Estimated by a model fitted to DFT

With ML-r2SCAN+rVV10, we obtain for a tetragonal NbP(101)/orthorhombic FeAl₃Si₂(100) junction an interfacial work of separation of 2.61 J/m².

Calculations on P6/mmm YSi2(10-11) on P-3m1 PtS2(0001) with ML-r2SCAN+rVV10 (remark: this method failed a lab check: work of separation) yield an interfacial work of separation of 0.62 J/m².

With ML-r2SCAN+rVV10, we obtain for a hexagonal CuAlO₂(112̄0)/orthorhombic AlGaN₂(100) [wurtzite (11-20)] junction an interfacial work of separation of 2.05 J/m².

Calculations on a monoclinic MoO₂(010)/orthorhombic PtF₄(010) junction with ML-r2SCAN+rVV10 (remark: this method failed a lab check: work of separation) yield an interfacial work of separation of 1.7 J/m².

Calculations on a CsCl-type NdHg(111)/cubic LaSn₃(111) junction with ML-r2SCAN+rVV10 yield an interfacial work of separation of 1.65 J/m².

With ML-r2SCAN+rVV10, we obtain for P63/mmc Be(0001) on Pnma Ir2Si(001) an interfacial work of separation of 3.7 J/m².

With ML-r2SCAN+rVV10, we obtain for a CrB-type TaB(001)/orthorhombic Cu₂GeTe₃(010) junction an interfacial work of separation of 2.15 J/m².

With ML-r2SCAN+rVV10, we obtain for P63/mmc TiSe(10-10) on P63/mmc Ti(0001) an interfacial work of separation of 2.71 J/m².

Calculations on a hexagonal TiSe(101̄0)/tetragonal Sr₂Nb₅O₉(001) junction with ML-r2SCAN+rVV10 yield an interfacial work of separation of 0.82 J/m².

Calculations on Pd(111) in contact with Si-terminated W5Si3-structured Mo₅Si₃(110) with ML-r2SCAN+rVV10 (remark: this method has passed no lab check, and failed one on pairs that react) yield an interfacial work of separation of 4.2 J/m².

Calculations on a TiO₂(100) [P4₂/mnm]/cubic GaAs(100) junction with ML-r2SCAN+rVV10 yield an interfacial work of separation of 0.46 J/m².

Calculations on a hexagonal Nb₂AlC(0001)/orthorhombic Nb₃B₄(001) junction with ML-r2SCAN+rVV10 yield an interfacial work of separation of 4.55 J/m².

With ML-r2SCAN+rVV10, we obtain for a L12 NbIr₃(110)/orthorhombic GeSe(100) junction (remark: this method failed a lab check: work of separation) an interfacial work of separation of 2.92 J/m².

Calculations on Fm-3m Pt(111) on R-3m CaCN2(01-12) with ML-r2SCAN+rVV10 (remark: this method failed a lab check: work of separation) yield an interfacial work of separation of 1.05 J/m².

Calculations on La(001) in contact with molybdenum disilicide-structured WSi₂(110) with ML-r2SCAN+rVV10 (remark: this method has passed no lab check, and failed one on pairs that react) yield an interfacial work of separation of 2.71 J/m².

With ML-r2SCAN+rVV10, we obtain for a cubic Mo₃Ga(100)/WC-type ZrTe(101̄0) junction an interfacial work of separation of 1.65 J/m².

With ML-r2SCAN+rVV10, we obtain for an orthorhombic HfTe₅(010)/MAX-phase Ti₂AlN(101̄0) junction an interfacial work of separation of 0.83 J/m².

With ML-r2SCAN+rVV10, we obtain for a hexagonal CrSb(0001)/tetragonal Mo₂B(101) junction an interfacial work of separation of 3.56 J/m².

Calculations on a tetragonal Ta₂Se(001)/monoclinic ZnWO₄(010) junction with ML-r2SCAN+rVV10 (remark: this method failed a lab check: work of separation) yield an interfacial work of separation of 0.54 J/m².

With ML-r2SCAN+rVV10, we obtain for a monoclinic TaSb₂(001)/cubic SrMg(110) junction an interfacial work of separation of 1.99 J/m².

Calculations on a hexagonal Ti₂InN(0001)/rhombohedral YOF(0001) junction with ML-r2SCAN+rVV10 (remark: this method failed a lab check: work of separation) yield an interfacial work of separation of 0.9 J/m².

Calculations on a hexagonal Ti(0001)/C15 ScNi₂(100) junction with ML-r2SCAN+rVV10 yield an interfacial work of separation of 4.23 J/m².

With ML-r2SCAN+rVV10, we obtain for a tetragonal GeO₂(100)/cubic BP(100) junction an interfacial work of separation of 2.79 J/m².

Calculations on a cubic GaAs(110)/tetragonal Bi₂O₂Se(112) junction with ML-r2SCAN+rVV10 yield an interfacial work of separation of 0.61 J/m².

Calculations on a hexagonal PtSb(101̄1)/orthorhombic TiGe₂(010) junction with ML-r2SCAN+rVV10 yield an interfacial work of separation of 2.17 J/m².

Calculations on Fm-3m Ir(100) on Fd-3m MgCu2(100) with ML-r2SCAN+rVV10 yield an interfacial work of separation of 4.31 J/m².

Calculations on a cubic SrTe(100)/trirutile MgTa₂O₆(100) junction with ML-r2SCAN+rVV10 yield an interfacial work of separation of 0.8 J/m².

With ML-r2SCAN+rVV10, we obtain for a rutile IrO₂(101)/tetragonal WSi₂(001) junction an interfacial work of separation of 3.71 J/m².

With ML-r2SCAN+rVV10, we obtain for a cubic TiW(110) [bcc (110)]/marcasite-type OsSb₂(010) junction (remark: this method failed a lab check: work of separation) an interfacial work of separation of 3.19 J/m².

Calculations on a tetragonal W₂B(101)/hexagonal Nb₂GaC(0001) junction with ML-r2SCAN+rVV10 yield an interfacial work of separation of 5.6 J/m².

With ML-r2SCAN+rVV10, we obtain for a monoclinic LuTaO₄(010)/orthorhombic BaI₂(101) junction an interfacial work of separation of 0.35 J/m².

Calculations on a fcc Al(100)/fcc Ag(110) junction with ML-r2SCAN+rVV10 yield an interfacial work of separation of 2.03 J/m².